Estimates for ideal, clean interfaces

P63/mmc PtSn(10-11) on F-43m CuI(100) | ML-r2SCAN+rVV10 (remark: this method failed a lab check: work of separation) | work of separation W_sep 1.07 J/m²
Ni3N(11-21) on a Ni2Ge(100) substrate | ML-r2SCAN+rVV10 | work of separation W_sep 3.2 J/m²
K2O(110) on a CuGaS2(110) substrate | ML-r2SCAN+rVV10 | work of separation W_sep 1.36 J/m²
Nb(100) on a FeBO3(10-14) substrate | ML-r2SCAN+rVV10 (remark: this method failed a lab check: work of separation) | work of separation W_sep 2.53 J/m²
P4/mcc TaTe4(110) on Pm-3n V3Ge(110) | ML-r2SCAN+rVV10 | work of separation W_sep 3.55 J/m²
Pb(100) on a HfSi(210) substrate | ML-r2SCAN+rVV10 | work of separation W_sep 1.32 J/m²
ZrRu(100) on a Co2B(101) substrate | ML-r2SCAN+rVV10 | work of separation W_sep 4.99 J/m²
LaCu2(0001) on a TaS2(0001) substrate | ML-r2SCAN+rVV10 | work of separation W_sep 2.39 J/m²
Al(001)/Nb2O5(111) interface | ML-r2SCAN+rVV10 (remark: this method failed a lab check: a work of adhesion's change between two substrates) | work of separation W_sep 1.37 J/m²
Fd-3m LuRh2(100) on Fd-3m ZrMo2(100) | ML-r2SCAN+rVV10 | work of separation W_sep 5.71 J/m²
K2MgH4(001) on a BaCu2O2(001) substrate | ML-r2SCAN+rVV10 | work of separation W_sep 1.18 J/m²
ScPO4(100) on a CaMoO4(112) substrate | ML-r2SCAN+rVV10 | work of separation W_sep 0.62 J/m²
SiTe2(10-10) on a GaSb(110) substrate | ML-r2SCAN+rVV10 (remark: this method failed a lab check: work of separation) | work of separation W_sep 0.46 J/m²
Fm-3m HoTe(100) on Pnma PbBr2(100) | ML-r2SCAN+rVV10 (remark: this method failed a lab check: work of separation) | work of separation W_sep 0.65 J/m²
SnF3(111) on an Ar(111) substrate | ML-r2SCAN+rVV10 | work of separation W_sep 0.14 J/m²
SrNbO3(100) on a PtSb(10-10) substrate | ML-r2SCAN+rVV10 | work of separation W_sep 1.49 J/m²